Estimated by a model fitted to DFT

Within ML-predicted r²SCAN+rVV10, Fm-3m Co2MnSi(110) on C2/c Ba2ZnO3(001) (remark: this method failed a lab check: work of separation) is found to have a work per unit area to separate the interface into two free surfaces of 1.1 J m-2.
Within ML-predicted r²SCAN+rVV10, a film of tetragonal CuAl2 (110) on TiSi2-type RuAl2 (101) (remark: this method failed a lab check: work of separation) is found to have a work per unit area to separate the interface into two free surfaces of 2.9 J m-2.
a film of tetragonal WSi2 (001) on tetragonal V3B2 (201) was studied in ML-predicted r²SCAN+rVV10, where its work per unit area to separate the interface into two free surfaces equals 4.2 J m-2.
a film of trigonal ZrTe2 (0001) on rhombohedral KHoS2 (0001) was studied in ML-predicted r²SCAN+rVV10 (remark: this method failed a lab check: work of separation), where its work per unit area to separate the interface into two free surfaces equals 0.3 J m-2.
a film of cubic ScPt3 (100) on monoclinic La2Si2O7 (001) was studied in ML-predicted r²SCAN+rVV10 (remark: this method failed a lab check: work of separation), where its work per unit area to separate the interface into two free surfaces equals 1.4 J m-2.
a film of orthorhombic SiSe2 (110) on tetragonal BaTiO3 (100) was studied in ML-predicted r²SCAN+rVV10, where its work per unit area to separate the interface into two free surfaces equals 0.3 J m-2.
Within ML-predicted r²SCAN+rVV10, a film of tetragonal ZnF2 (101) on orthorhombic Si2N2O (100) is found to have a work per unit area to separate the interface into two free surfaces of 2.7 J m-2.
Within ML-predicted r²SCAN+rVV10, P42/mnm MnO2(100) on F-43m SiC(100) is found to have a work per unit area to separate the interface into two free surfaces of 4.2 J m-2.
Within ML-predicted r²SCAN+rVV10, a film of cubic SrTiO3 (110) on tetragonal AlInP2 (001) [zincblende (100)] is found to have a work per unit area to separate the interface into two free surfaces of 0.7 J m-2.
a film of cubic ZrN (100) on orthorhombic BaCl2 (100) was studied in ML-predicted r²SCAN+rVV10 (remark: this method failed a lab check: work of separation), where its work per unit area to separate the interface into two free surfaces equals 0.6 J m-2.
Within ML-predicted r²SCAN+rVV10, a film of bcc V (110) on cubic ZnAl2O4 (110) (remark: this method failed a lab check: work of separation) is found to have a work per unit area to separate the interface into two free surfaces of 2.6 J m-2.
Within ML-predicted r²SCAN+rVV10, a film of β′-NbRu (101) on hexagonal MoTe2 (0001) (remark: this method failed a lab check: work of separation) is found to have a work per unit area to separate the interface into two free surfaces of 1.4 J m-2.
Within ML-predicted r²SCAN+rVV10, a film of cubic BaNbO3 (100) on monoclinic MoO2 (010) is found to have a work per unit area to separate the interface into two free surfaces of 2 J m-2.
Within ML-predicted r²SCAN+rVV10, a film of MAX-phase Ti2AlN (0001) on fluorite-type NiSi2 (111) is found to have a work per unit area to separate the interface into two free surfaces of 4.2 J m-2.
Within ML-predicted r²SCAN+rVV10, a film of cubic RuAl (110) on tetragonal BaWO4 (112) (remark: this method failed a lab check: work of separation) is found to have a work per unit area to separate the interface into two free surfaces of 0.9 J m-2.
a film of tetragonal CoPt (001) on orthorhombic InPO4 (011) was studied in ML-predicted r²SCAN+rVV10 (remark: this method failed a lab check: work of separation), where its work per unit area to separate the interface into two free surfaces equals 1.8 J m-2.
Within ML-predicted r²SCAN+rVV10, a film of tetragonal SnO2 (101) on orthorhombic Si2N2O (100) is found to have a work per unit area to separate the interface into two free surfaces of 3.4 J m-2.
Within ML-predicted r²SCAN+rVV10, a film of cubic Pd3Sn (110) on fcc Pt (110) is found to have a work per unit area to separate the interface into two free surfaces of 4.4 J m-2.
R-3m Y2C(10-14) on Fd-3m La2Zr2O7(110) was studied in ML-predicted r²SCAN+rVV10 (remark: this method failed a lab check: work of separation), where its work per unit area to separate the interface into two free surfaces equals 1.4 J m-2.
Within ML-predicted r²SCAN+rVV10, Pm-3m Ca3SnO(100) on Pnma NdBO3(101) is found to have a work per unit area to separate the interface into two free surfaces of 1.2 J m-2.
Zn (0001) on Ti-terminated Ti2GaC (0001) (211 MAX structure) was studied in ML-predicted r²SCAN+rVV10 (remark: this method has passed no lab check, and failed one on pairs that react), where its reversible work per unit area to separate the interface into two free surfaces equals 3.5 J m-2.
Within ML-predicted r²SCAN+rVV10, I4/mmm Pt2Si(112) on C2/m MgMoO4(110) (remark: this method failed a lab check: work of separation) is found to have a work per unit area to separate the interface into two free surfaces of 0.4 J m-2.
I4/mcm CoSn2(101) on C2/m AlNbO4(110) was studied in ML-predicted r²SCAN+rVV10 (remark: this method failed a lab check: work of separation), where its work per unit area to separate the interface into two free surfaces equals 0.6 J m-2.
P42/mnm MoO2(101) on Cmcm Zr3AlN(001) was studied in ML-predicted r²SCAN+rVV10, where its work per unit area to separate the interface into two free surfaces equals 3.3 J m-2.
Within ML-predicted r²SCAN+rVV10, a film of hexagonal MoC (10-10) on cubic Li2Se (110) (remark: this method failed a lab check: work of separation) is found to have a work per unit area to separate the interface into two free surfaces of 0.7 J m-2.
a film of ZrSi2-type HfGe2 (010) on tetragonal TaO2 (100) was studied in ML-predicted r²SCAN+rVV10, where its work per unit area to separate the interface into two free surfaces equals 1.6 J m-2.
a film of orthorhombic SrGa2Te4 (110) on rhombohedral KYS2 (0001) was studied in ML-predicted r²SCAN+rVV10, where its work per unit area to separate the interface into two free surfaces equals 0.4 J m-2.
a film of cubic YMg (110) on monoclinic Ni5Ge3 (100) was studied in ML-predicted r²SCAN+rVV10, where its work per unit area to separate the interface into two free surfaces equals 3.3 J m-2.
a film of hexagonal Pt2B (0001) on orthorhombic NiGe (011) was studied in ML-predicted r²SCAN+rVV10, where its work per unit area to separate the interface into two free surfaces equals 2.8 J m-2.
Within ML-predicted r²SCAN+rVV10, P213 CoSi(111) on Pm-3m Fe4N(111) is found to have a work per unit area to separate the interface into two free surfaces of 4.3 J m-2.
a film of B2 HoMg (110) on monoclinic Ga4GeO8 (20-1) was studied in ML-predicted r²SCAN+rVV10 (remark: this method failed a lab check: work of separation), where its work per unit area to separate the interface into two free surfaces equals 2 J m-2.
a film of tetragonal TiAl3 (101) on trigonal AlPO4 (10-10) was studied in ML-predicted r²SCAN+rVV10 (remark: this method failed a lab check: work of separation), where its work per unit area to separate the interface into two free surfaces equals 1.1 J m-2.